Surrogate-model predictions (not calculations).

ML-r²SCAN predicts that BaCu2SnSe4 (BCTSe) [Ama2, No. 40] (remark: without LO-TO splitting) has a top zone-centre optical mode of 237 cm^-1.

ML-r²SCAN gives YMn2Sn [P63/mmc] (remark: without LO-TO splitting) a top zone-centre optical mode of 221 cm^-1.

ML-r2SCAN+rVV10 gives Ba4P2O [I4/mmm, No. 139] (remark: without LO-TO splitting) a top zone-centre optical mode of 302 cm^-1.

ML-r²SCAN predicts that FeF3 (iron trifluoride) [P6_322, No. 182] (remark: without LO-TO splitting) has a top zone-centre optical mode of 610 cm^-1.

ML-r2SCANh predicts that Cd8ZrTi7O24 [R3, No. 146] (remark: without LO-TO splitting) has a top zone-centre optical mode of 784 cm^-1.

ML-r²SCAN gives K7RbAs8O8F32 [R3m] (remark: without LO-TO splitting) a top zone-centre optical mode of 913 cm^-1.

ML-r²SCAN predicts that SrCdZnP2 [Cmc2_1, No. 36] (remark: without LO-TO splitting) has a top zone-centre optical mode of 298 cm^-1.

ML-r2SCAN+U gives TiWO4 [I4_1/amd, No. 141] (remark: without LO-TO splitting) a top zone-centre optical mode of 735 cm^-1.

ML-r2SCAN+rVV10 gives TiP2S8 [P-4n2, No. 118] (remark: without LO-TO splitting) a top zone-centre optical mode of 640 cm^-1.

ML-HSE06 predicts that LaBiZnO4 [P2_1/c, No. 14] (remark: without LO-TO splitting) has a top zone-centre optical mode of 634 cm^-1.

ML-r²SCAN gives CaAlSiAg3TeS5 [Cm, No. 8] (remark: without LO-TO splitting) a top zone-centre optical mode of 538 cm^-1.

ML-r2SCAN+rVV10 gives La3Ge2Sb3S11 [R-3m, No. 166] (remark: without LO-TO splitting) a top zone-centre optical mode of 324 cm^-1.